crystal  space group  method  remark  result
BrF5  P2_1/c  ML-r2SCAN+rVV10  -  shear modulus G 7.1 GPa
non-crystalline YAlOxNy (Y:Al = 94:6, O:N = 51:49)  -  ML-r2SCAN+rVV10  a learned potential made the glass  elastic modulus 105 GPa
KCaYCl6  P-31c  ML-r2SCAN+rVV10  -  effective hole mass 6.8 mₑ
InxGa1−xSb (x = 0.4375)/InxAl1−xSb (x = 0.1875) heterojunction on In0.8125Ga0.1875Sb(001)  -  ML-HSE06 + SOC  this method failed a lab check  valence band offset (In0.4375Ga0.5625Sb relative to In0.1875Al0.8125Sb) 0.32 eV
Rb2HfICl5  I4mm  ML-r2SCAN+rVV10  without LO-TO splitting  highest optical phonon frequency at Γ 329 cm^-1
LaxBi1−xScO3 (x = 0.5)/KTaO3 heterojunction on BaSnO3(001)  -  an ML model of a dielectric-dependent hybrid + SOC  this method failed a lab check  valence band offset (La0.5Bi0.5ScO3 relative to KTaO3) 0.55 eV
Mn2CrSbO6  R32  ML-r2SCAN+U  -  effective hole mass 5.1 mₑ
non-crystalline In0.32Ti0.31Y0.26Zr0.11O1.71  -  ML-r2SCAN meta-GGA  a learned potential made the glass  static dielectric constant 21.0